| Formula | Space group | System | Theory | ΔEf [eV] |
|---|---|---|---|---|
| In2Pd2Sc | P-3m1 | neutral Sc vacancy (V_Sc), Sc-rich | ML-DFT-r2SCAN | 3.02 |
| CoSr2N2F | Pnma | neutral N vacancy (V_N), N-rich | ML-DFT-r2SCAN | 1.45 |
| Ba8RhPdPt2 | Cmmm | neutral Rh vacancy, Rh-rich | ML-DFT-r2SCAN | 0.63 |
| Ru6Mn7 | R-3m | neutral Ru vacancy (V_Ru), Ru-rich | ML-DFT-r2SCAN | 1.64 |
| LuTi2N | Cmmm | neutral N vacancy (V_N), N-rich | ML-DFT-r2SCAN | 4.77 |
| TmAgS | Pnma | neutral Ag vacancy (V_Ag), Ag-rich | ML-DFT-r2SCAN | 0.01 |
| ZnTi6Se2 | P-62m | neutral Ti vacancy (V_Ti), Ti-rich | ML-DFT-r2SCAN | 1.59 |
| Ir2ZnS4 | Pnma | neutral Ir vacancy (V_Ir), Ir-rich | ML-DFT-r2SCAN | 2.45 |
| Co6GaC4 | Cmcm | neutral Ga vacancy, Ga-rich | ML-DFT-r2SCAN | 1.34 |
| Mo4As3 | C2/m | neutral As vacancy (V_As), As-rich | ML-DFT-r2SCAN | 2.76 |
| MgSiB | R3m | neutral Mg vacancy, Mg-rich | ML-DFT-r2SCAN | 1.05 |
| CuAu | Imma | neutral Cu vacancy, Cu-rich | ML-DFT-r2SCAN | 0.50 |
| Ni2GeO4 | Pnma | neutral Ni vacancy (V_Ni), Ni-rich | ML-r2SCAN+U | 4.73 |
| Hf3Sr4O10 | I4/mmm | neutral O vacancy (V_O), O-rich | ML-r2SCAN+rVV10 | 6.81 |
| Pd6ZrSc | P4/mmm | neutral Pd vacancy (V_Pd), Pd-rich | ML-DFT-r2SCAN | 1.93 |
| Bi4Ag3O14 | R-3m | neutral O vacancy (V_O), O-rich | ML-DFT-r2SCAN | -0.24 |
| BiAg2SmTe2Se2 | Cmm2 | neutral Bi vacancy (V_Bi), Bi-rich | ML-r2SCAN+rVV10 | 2.00 |
| PoTeSe | P2_1/m | neutral Se vacancy (V_Se), Se-rich | ML-DFT-r2SCAN | 1.21 |
| Nb6Zr4Ba3O22 | P4/mbm | neutral O vacancy (V_O), O-rich | ML-DFT-r2SCAN | 6.16 |
| Au6PdIn3Sc8 | P-1 | neutral Pd vacancy (V_Pd), Pd-rich | ML-DFT-r2SCAN | 2.16 |
| Rh | Fm-3m | neutral lattice vacancy (V_Rh), Rh-rich | ML-DFT-r2SCAN | 1.87 |
| HgCsSb | I4/mmm | neutral Sb vacancy (V_Sb), Sb-rich | ML-r2SCAN+rVV10 | 1.46 |
| In5AgSe8 | P-42m | neutral Ag vacancy (V_Ag), Ag-rich | ML-r2SCAN+rVV10 | 0.83 |
| CuBaSi4O10 | Cc | neutral O vacancy (V_O), O-rich | ML-DFT-r2SCAN | 4.65 |
| MgBi2S4 | C2/m | neutral Bi vacancy (V_Bi), Bi-rich | ML-r2SCAN+rVV10 | 3.33 |
| ZnAl2O4 | Fd-3m | neutral O vacancy, O-rich | ML-DFT-PBEsol | 6.12 |
| Cr4GaSe8 | F-43m | neutral Cr vacancy (V_Cr), Cr-rich | ML-r2SCAN+rVV10 | 3.32 |
| Ir | Im-3m | neutral lattice vacancy (V_Ir), Ir-rich | ML-DFT-r2SCAN | 1.77 |
| SrCaSn3O8 | C2/m | neutral O vacancy, O-rich | ML-DFT-r2SCAN | 4.20 |
| TiMgO3 | R-3 | neutral Mg vacancy (V_Mg), Mg-rich | ML-DFT-r2SCAN | 9.48 |
| NiZr6As2 | P-62m | neutral Ni vacancy (V_Ni), Ni-rich | ML-DFT-r2SCAN | 1.89 |
| sulphotsumoite (Bi3Te2S) | - | neutral Te vacancy (V_Te), Te-rich | ML-r2SCAN+rVV10 | 1.70 |